Machine-learning estimates, not calculations

{"formula": "ZrO2", "sg": "P42/nmc", "case": "Ru migration by the interstitial mechanism, tetragonal, charge +3", "xc": "estimated HSE06", "diffusion barrier [eV]": 2.59}
{"formula": "3C-SiC", "case": "mobile interstitial F carrying total charge +1", "xc": "ML-estimated r2SCAN", "activation energy for migration [eV]": 2.35}
{"formula": "TiO2", "sg": "I41/amd", "case": "F interstitial with charge +1, anatase", "xc": "ML-r2SCAN", "hopping barrier for long-range diffusion [eV]": 1.55}
{"formula": "Al2O3", "sg": "R-3c", "case": "mobile interstitial Lu in charge state +3, corundum", "xc": "estimated r2SCAN", "migration barrier [eV]": 4.06}
{"formula": "Ge", "sg": "Fd-3m", "case": "Mg migration by the vacancy mechanism, diamond-cubic, on Ge's site, paired with a vacancy of Ge, charge -1", "xc": "ML-r2SCAN", "migration barrier [eV]": 1.17}
{"formula": "CdTe", "sg": "F-43m", "case": "Mo interstitial with charge 0, zinc-blende", "xc": "ML-r2SCAN", "diffusion barrier [eV]": 0.84}
{"formula": "HfSiO4", "case": "0 state of interstitially diffusing S, zircon-type", "xc": "surrogate r2SCAN", "migration enthalpy [eV]": 0.51}
{"formula": "GaAs", "sg": "F-43m", "case": "P migration by the vacancy mechanism, zinc-blende, on Ga's site, paired with a vacancy of Ga, charge -1", "xc": "ML-estimated r2SCAN", "activation energy for migration [eV]": 2.71}